Estimates, from a fitted model

# ML-estimated characteristic Debye temperature [K]; ML-estimated formation energy [eV/at.]
Ce2Mn3Ag9P7 = 240 -0.40
Zr(TeO4)2 = 490 -1.8
K2ZnAu4S4 = 140 -0.60
Mn3Ag = 310 0.05
ReGe2SbO6 = 290 -1.6
Ru6Si5S = 440 -0.58
Re2Ge3Mo3 = 360 -0.15
LiZnF3 = 460 -2.9